ML estimates for known or invented materials:

Formula, Space group, Functional, Formation enthalpy [eV atom⁻¹]
Mn6Be2N, "Fm-3m, #225", ML-r²SCAN, -0.21
Zn3Ge6BSb3As4, P42/mmc, ML-r²SCAN+rVV10, -0.02
MgCa5N4, "R3m, #160", ML-r²SCAN, -0.90
TiPt2Zn, P4/mmm, ML-r²SCAN, -0.85
Zr5SiSb2, R-3m, ML-r²SCAN, -0.80
K2Hg3F8, "C2/m, #12", ML-r²SCAN, -2.04
V2SeS5, "P-1, #2", ML-r²SCAN+rVV10, -0.75
Mg2PaSb3, "Immm, #71", ML-r²SCAN, -0.51